Surrogate-model predictions for known or invented materials:

crystal  symmetry  method  result
Ba2NbN3  C2/c, no. 15  ML-r2SCAN  electron polaron binding 93 meV
NiB(010)/BaHBr(001) junction, coincidence cell 2  -  ML-r²SCAN+rVV10  interface dipole 0.7 eV